Estimated by a model fitted to DFT

| formula | space group | system | method | remark | result |
|---|---|---|---|---|---|
| wurtzite AlN | - | Ta-on-Al substitution directly beside a single Al interstitial | ML-predicted HSE06 | shallow levels aren't counted | E(+1/0) − E_VBM 4.63 eV |
| zinc-blende ZnSe | F-43m | As on Zn's site next to Sr on Zn's site | ML-estimated HSE06 | - | binding energy (positive if they attract) (As_Zn(-1) + Sr_Zn(0) → As_Zn–Sr_Zn(-1)) 0.27 eV |
| SiC | F-43m | vacancy-assisted O on C sites (with V_C), q = 0, 3C | surrogate r2SCAN | - | migration barrier 4.22 eV |
| trigonal silicon(IV) oxide | #154 | interstitial vanadium diffusion, α-quartz, triply positive | ML-estimated r²SCAN | - | migration barrier 0.6 eV |
| monoclinic Ga2O3 | - | one Cr atom in an interstitial position with C occupying one O site as its nearest neighbour | estimated HSE06 | shallow levels aren't counted | transition level above valence band (+6/+4) 1.51 eV |
| Al2O3 | - | Mo_i in charge state +6, corundum | ML-predicted r2SCAN | - | activation energy for migration 4.87 eV |
| zinc-blende GaSb | - | F on Sb's site next to Te on Sb's site | ML-predicted HSE06 | shallow levels aren't counted | position of the +1/-1 level above the VBM 0.47 eV |
| tetragonal GeO2 | - | Cl on O's site next to S on O's site | estimated HSE06 | - | complex binding energy for total charge +1 0.19 eV |
| bulk 2H-MoS2 | - | complex of Hf replacing a Mo atom and Ti on the Mo site | ML-HSE06 | - | binding energy in the neutral charge state 0.17 eV |
| hafnon, HfSiO4 | - | Ge_Hf-Zn_Si complex | ML-HSE06 | shallow levels aren't counted | -1/-2 level, VBM-referenced 1.8 eV |
| tetragonal SrTiO3 | - | complex of zinc replacing a titanium atom and a V_O vacancy | estimated HSE06 | - | pair binding energy (Zn_Ti(-2) + v_O(+2) → Zn_Ti–v_O(0)) 0.45 eV |
| zincite (ZnO) | - | Fe interstitial and the F_O substitutional defect side by side | surrogate HSE06 | - | association energy for F_O(+1) + Fe_i(+2) → F_O–Fe_i(+3) -1.11 eV |
| SiGe, ordered as zinc blende (the real alloy is random) | - | Mg at a Ge site paired with substitutional Si on the Ge sublattice | surrogate HSE06 | - | neutral complex dissociation energy 0.42 eV |
| YF3 | - | Au_i in the +1 charge state, orthorhombic | ML-r2SCAN | - | migration barrier 1.25 eV |
| monoclinic HfO2 | - | complex of a single Sn atom replacing Hf and K at a site normally held by Hf at nearest-neighbour separation | ML-HSE06 | shallow levels aren't counted | 0/-1 ionization level above the VBM 1.07 eV |
| zinc-blende GaP | F-43m | Ti_Ga-F_i complex | surrogate HSE06 | shallow levels aren't counted | 0/-1 charge-state transition energy above the VBM 1.42 eV |
| rutile TiO2 | - | Sr on Ti's site next to a vacancy of O | ML-predicted HSE06 | shallow levels aren't counted | +2/0 thermodynamic level below the CBM 2.69 eV |
| InGaZnO4 | P2/m | Cd on Zn's site next to interstitial Co, an ordered alloy | ML-estimated HSE06 | - | Fermi-level-dependent binding energy at mid-gap 0.11 eV |
| silicon | - | vanadium at an interstitial site adjacent to a bismuth substitutional | surrogate HSE06 hybrid DFT | shallow levels aren't counted | (+/0) level relative to the valence band maximum 0.81 eV |
| wurtzite BeO | - | complex of substitutional C on the O site and F substituting for O at nearest-neighbour separation | surrogate HSE06 | shallow levels aren't counted | transition level above valence band (+3/+2) 1.84 eV |
| wurtzite GaN | P63mc | one Mn atom in place of a host Ga atom immediately neighbouring La occupying one Ga site | ML-predicted HSE06 | shallow levels aren't counted | transition level for +2/+1 relative to the VBM 0.39 eV |
| InP | - | diffusing S interstitials, q = -2, zinc-blende | surrogate r2SCAN | - | rate-limiting migration barrier 1.11 eV |
| MgO | Fm-3m | nearest-neighbor pair of the Mg vacancy and Ca replacing a Mg atom | ML-HSE06 | shallow levels aren't counted | +1/0 ionization level above the VBM 0.37 eV |
| ZrSiO4 | I41/amd | complex of an empty Si lattice site and the Hf_Zr substitutional defect at nearest-neighbour separation | ML-estimated HSE06 | shallow levels aren't counted | energy of the 0/-1 transition below the conduction band bottom 4.34 eV |